Machine-learning estimates, not calculations

| Crystal | Functional | Remark | Work of separation [J/m^2] |
|---|---|---|---|
| rhombohedral InF3 (01-12) on tetragonal AlGaAs2 (100) [zincblende (110)] | ML-estimated r²SCAN+rVV10 | - | 1.36 |
| bcc W (110) on cubic Li2AgSb (100) | ML-estimated r²SCAN+rVV10 | this method failed a lab check: work of separation | 2.31 |
| fcc Rh (110) on chalcopyrite CuAlTe2 (110) | ML-estimated r²SCAN+rVV10 | this method failed a lab check: work of separation | 2.53 |
| defect chalcopyrite ZnAl2Te4 (100) on orthorhombic BaZnOS (010) | ML-estimated r²SCAN+rVV10 | - | 0.21 |
| orthorhombic VB (111) on CsCl-type ThTe (100) | ML-estimated r²SCAN+rVV10 | - | 3.67 |
| TaN (11-20) [P-62m] on bcc Nb (110) | ML-estimated r²SCAN+rVV10 | - | 4.56 |
| cubic PtSn2 (111) on rhombohedral RbTmO2 (10-14) | ML-estimated r²SCAN+rVV10 | this method failed a lab check: work of separation | 0.67 |
| P21/c Co2Al9(001) on P63/mmc AlTi4N3(0001) | ML-estimated r²SCAN+rVV10 | - | 4.23 |
| Fm-3m Al(110) on P63/mmc Hf3Al3C5(0001) | ML-estimated r²SCAN+rVV10 | - | 2.03 |
| Fddd TiGe2(111) on Pnma YCuS2(100) | ML-estimated r²SCAN+rVV10 | this method failed a lab check: work of separation | 0.57 |
| rock-salt MgO (100) on cubic ScAuSn (100) | ML-estimated r²SCAN+rVV10 | - | 0.57 |
| fcc Cu (100) on orthorhombic Te2SO7 (010) | ML-estimated r²SCAN+rVV10 | this method failed a lab check: work of separation | 0.38 |
| La-terminated La2SiO5 (010)/CuPd (110) interface | ML-estimated r²SCAN+rVV10 | this method failed a lab check: a work of adhesion's change between two substrates | 1.19 |
| P63/mcm Zr5Al3C(10-10) on Fd-3m ZnAl2O4(110) | ML-estimated r²SCAN+rVV10 | this method failed a lab check: work of separation | 2.24 |
| hexagonal Ru2B3 (10-10) on chalcopyrite MgGeAs2 (110) | ML-estimated r²SCAN+rVV10 | this method failed a lab check: work of separation | 2.06 |
| Pm-3m YMg(111) on Pnma BaCl2(001) | ML-estimated r²SCAN+rVV10 | this method failed a lab check: work of separation | 0.83 |
| cubic YP (100) on δ-NbN (100) | ML-estimated r²SCAN+rVV10 | - | 1.3 |
| NiAs-type RhTe (10-10) on cubic Cu3Au (100) | ML-estimated r²SCAN+rVV10 | - | 1.8 |
| Pu2C3-type Y2C3 (110) on rhombohedral Sr2NBr (10-14) | ML-estimated r²SCAN+rVV10 | this method failed a lab check: work of separation | 1.21 |
| tetragonal MnIr (110) on CdSb-type ZnAs (001) | ML-estimated r²SCAN+rVV10 | this method failed a lab check: work of separation | 2.5 |
| bcc Ta (100) on orthorhombic MoP2 (021) | ML-estimated r²SCAN+rVV10 | - | 4.16 |
| hexagonal MoS2 (0001) on hexagonal AgCoO2 (0001) | ML-estimated r²SCAN+rVV10 | - | 1.09 |
| Pnma SrSnO3(001) on Pnma CaSnO3(100) | ML-estimated r²SCAN+rVV10 | - | 3.23 |
| TaN (10-10) [P-6m2] on body-centered tetragonal In (101) | ML-estimated r²SCAN+rVV10 | - | 0.98 |